Values estimated by a neural network for real and hypothetical materials

compound; space group; method; shear elastic modulus [GPa]
cubic Sn3Ti; Fm-3m; ML-DFT-r2SCAN; 17.6
orthorhombic NiMgCe2Ca2O8; Pmc2_1; ML-DFT-r2SCAN; 66
tetragonal In3AgMg4; P4/mmm; ML-DFT-r2SCAN; 15.4
monoclinic Ti4HfN6; C2/m; ML-DFT-r2SCAN; 167